# Properties predicted by machine learning for real and hypothetical materials (not first-principles results)

ML-DFT-r2SCAN gives Pb$_3$As$_4$S$_9$ (R3m, No. 160) (temperature: 300) an isotopically pure average lattice thermal conductivity at 300 K (r2SCAN, BTE) of 0.4 W/m·K. ML-DFT-r2SCAN predicts that Li$_2$Ca$_6$Mg$_6$AlGaO$_{16}$ (P-1, No. 2) has an ε$_∞$ of 3.3. ML-DFT-r2SCAN predicts that Ca$_2$Zr$_8$Ga$_9$ (R-3m, No. 166) has a predicted bandgap energy of 0.0 eV. an ML model of the study of a defect (r²SCAN, against HSE06's band edges) predicts that H$_{i}$ in Al$_2$CTe (I-42d, No. 122) (remark: further charges may be stable) has a formation energy of the defect with the Fermi level at mid-gap, under growth conditions that favour it of 0.8 eV.